A fitted model's guesses for materials that may not exist (not simulated directly)

## Hf2MgZnPd2Au2 (R3m)
ML-r2SCAN meta-GGA results
predicted energy band gap: 0.00 eV